LuBS3 in P2_1/c / ML-r²SCAN / shear modulus G 33.1 GPa
NaNbTe2 in P63/mmc / ML-r²SCAN / bulk modulus K 50.1 GPa
Sn (101) (I4_1/amd)/ZnO (10-10) (P6_3mc) / ML-r²SCAN+rVV10 (remark: this method failed a lab check) / ideal work of separation 1.05 J/m²
BaWO4 (001) (scheelite structure) with an Ag (111) overlayer / ML-r²SCAN+rVV10 with HSE06 band edges / Schottky barrier to the conduction band 2.16 eV
SnGd2Na2SeI8 in P6_3mc / ML-r²SCAN+rVV10 (remark: without LO-TO splitting) / maximum zone-center phonon frequency (no LO-TO splitting) 187 cm^-1
La2Hf2O7 (110) (Fd-3m) contacted by Nb (110) (Im-3m) / ML-r²SCAN+rVV10 with HSE06 band edges (remark: this method failed a lab check) / Schottky barrier to the conduction band 1.83 eV
AgSnO5As in C2/c, interstitial H (H(i)) / ML-HSE (remark: further charges may be stable) / donor level (+/0) above Ev 2.30 eV
In2BeSiS4 in P2/c, missing S atom (v(S)) / ML-HSE (remark: further charges may be stable) / donor level (+/0) above Ev 0.64 eV
strontium zinc oxysulfide in Cmc2_1, interstitial Zn (Zn(i)) diffusion, ion charge: 2, path: the easiest / ML-HSE06 on a learned potential's paths / migration energy ΔEm 0.44 eV
amorphous Si85K8Ti7 oxynitride with 59% N / ML-r²SCAN+rVV10 (remark: a learned potential made the glass) / density 2.86 g/cm3
FeRu4Ga3 in I4/mmm, neutral Fe vacancy, Fe-rich / ML-r²SCAN / formation enthalpy 2.26 eV
C28H26Mn2Cl4O10 in P-1 / ML-r²SCAN+rVV10 / shear modulus G 6.1 GPa